Rough figures, taken from calculations and perturbed at random

approximate HSE06 gives the nearest-neighbour pair of a vacancy on the Ti sublattice and the H_i defect in anatase TiO2 in I41/amd a binding energy (positive if they attract) (v_Ti(-4) + H_i(+1) → v_Ti–H_i(-3)) of 1.47 eV.

approximate HSE06 gives a Fe_Ga substitution beside substitutional fluorine on the oxygen sublattice in beta-Ga2O3 in C2/m a binding energy of the pair in charge state +2 of -0.57 eV.

approximate HSE06 gives N_C with a neighbouring V_C in charge state 0 in C (diamond-cubic, unpaired electrons: 1) a hopping barrier for long-range diffusion (in all three dimensions) of 5.52 eV.

approximate HSE06 predicts that the Si vacancy in low quartz (SiO2) (remark: v_Si(-3) may not be converged; v_Si(-4) may not be converged) has a -3/-4 charge-state transition energy above the VBM of 5.43 eV.

approximate HSE06 gives a complex of Al on the Hf site and F on the O site in HfZrO4 in Pc (an ordered alloy) a binding energy of the complex formed via Al_Hf(0) + F_O(+1) → Al_Hf–F_O(+1) of 0.6 eV.

approximate HSE06 predicts that Ga on Si's site next to Ti on Si's site in 4H-SiC has a binding energy at E_F = the conduction band's bottom of -0.05 eV.

approximate HSE06 gives tantalum replacing a hafnium atom beside a strontium atom occupying a hafnium site in ferroelectric orthorhombic HfO2 (remark: the host may rearrange around Sr_Hf–Ta_Hf(+2); the host may rearrange around Sr_Hf(+1)) a fixed-charge binding energy for Sr_Hf(+1) + Ta_Hf(+1) → Sr_Hf–Ta_Hf(+2) of -0.06 eV.

approximate HSE06 predicts that Al on the Si sublattice immediately neighbouring one Se atom in place of a host Si atom in diamond cubic Si in Fd-3m has a Fermi-level-dependent binding energy at mid-gap of 1.51 eV.

approximate HSE06 gives a single Be atom replacing Al immediately neighbouring Be substituting for Al in cubic AlAs a binding energy in the neutral charge state of 0.03 eV.

approximate HSE06 predicts that As on N's site next to Mg on Ga's site in wurtzite GaN (remark: As_N–Mg_Ga can rearrange into a lower defect) has a position of the 0/-1 level above the VBM of 1.28 eV.

approximate HSE06 predicts that the F_O-F_O pair in θ-Al2O3 has a thermodynamic charge transition level (+2/0) from the valence band of 5.36 eV.

approximate HSE06 predicts that interstitial H next to interstitial H in h-BN has a reaction energy gain for H_i(-1) + H_i(+1) → H_i–H_i(0) of 3.29 eV.

approximate HSE06 gives the Zr_Al-H_i pair in wurtzite AlN a binding energy of the neutral pair of 3.75 eV.

approximate HSE06 predicts that the Be_Ga-Si_As pair in zinc-blende GaAs in F-43m has an energy gain upon Be_Ga(-1) + Si_As(-1) + 2 h⁺ → Be_Ga–Si_As(0) of -0.34 eV.

approximate HSE06 gives the P monovacancy adjacent to Si occupying one Ga site in zinc-blende GaP (remark: Si_Ga–v_P can rearrange into a lower defect; v_P(-3) can rearrange into a lower defect; v_P can rearrange into a lower defect; a lower state of v_P(-3) may be missing) a binding energy (positive if they attract) (Fermi level at the conduction band's bottom) of 1.16 eV.

approximate HSE06 predicts that interstitial Ta atoms [+5] in YOF (rhombohedral) (remark: In r2SCAN a form with the displaced host atom further from the guest, or the host further rearranged, lies up to 0.3 eV below the lowest compact form; In r2SCAN the search met a form with two or more host atoms on other elements' sites, 3.6 eV under the path's top; The r2SCAN search in 96 sites also met a path whose top is at only about 2.0 eV) has a migration barrier (within the (0 0 1) plane) of 3.07 eV.

approximate HSE06 predicts that Cl in place of one Te atom beside Cl on the Te site in zinc-blende ZnTe has a binding energy of the pair in charge state +2 of -0.28 eV.

approximate r2SCAN predicts that Ru(Co) diffusing via V(Co) in CoSi2 (fluorite-type) has a long-range migration barrier (in all three dimensions) of 2.57 eV.

approximate HSE06 predicts that a complex of carbon on the nitrogen site and hafnium at a silicon site in β-Si3N4 has a binding energy at E_F = mid-gap of -0.37 eV.

approximate r2SCAN predicts that Al_i^+3 in InGaAs2 in P-4m2 (ordered zinc-blende) has a hopping barrier for long-range diffusion (within the (0 0 1) plane) of 1.02 eV.

approximate HSE06 predicts that F in place of one Te atom in zinc-blende CdTe has a +1/-1 thermodynamic level (from VBM) of 1.42 eV.

approximate HSE06 predicts that C at a Ge site next to C replacing a Ge atom in germanium has a transition level above valence band (-2/-3) of 0.72 eV.

approximate HSE06 gives N on O's site next to Si on Ge's site in quartz-type GeO2 a binding energy at E_F = the conduction band's bottom of -0.67 eV.

approximate HSE06 predicts that Zn occupying one In site next to Zn occupying one In site in c-In2O3 has a neutral binding energy of 0.98 eV.